Machine-learning estimates, not calculations

Compound  System  Functional  E_b (positive = bound) for E_F at the CBM [eV]
beta-gallium(III) oxide  complex formed by Mo at the Ga position and S at the O position  ML-predicted HSE06  0.06